Approximate values from a learned model for possibly hypothetical materials (not calculations)

ML-DFT (r2SCAN) gives SrRh₂PdGa₄ in R3̄m a predicted energy gap of 0.00 eV.
ML-r2SCAN+U gives Nd₁₆Mn₁₂InNi₃O₄₈ in C2/m (remark: 4f levels left out) a predicted energy gap of 0.04 eV.
ML-DFT (r2SCAN) gives Zr₂NbFeNi₃ in Cm a predicted energy gap of 0.00 eV.
ML-DFT (r2SCAN) gives Sr2KO2(AsO4) in Cmc21 a predicted energy gap of 2.77 eV.
ML-r2SCAN+rVV10 gives NaAl₅Ge in P4/nmm a predicted energy gap of 0.00 eV.
ML-DFT-PBEsol gives La₄Sc₉Si₃P₃Se₇ in P2₁/m a predicted energy gap of 0.00 eV.
ML-r2SCAN+rVV10 predicts that CdTc₂O₈ in P3̄m1 has a predicted energy gap of 3.76 eV.
ML-r2SCAN+rVV10 predicts that Y4C2O5 in P-31c has a predicted energy gap of 2.18 eV.
ML-DFT (r2SCAN) predicts that LuSc₃Se₄ in Pm3̄m has a predicted energy gap of 0.00 eV.
ML-DFT (r2SCAN) gives Hf4Ta2Nb4Zn5C4 in C2/c a predicted energy gap of 0.00 eV.
ML-DFT (r2SCAN) predicts that Au₃GaBi₂ in Imm2 has a predicted energy gap of 0.00 eV.
ML-rev-vdW-DF2 gives Li₂MgAl₅ in I4/mmm a predicted energy gap of 0.00 eV.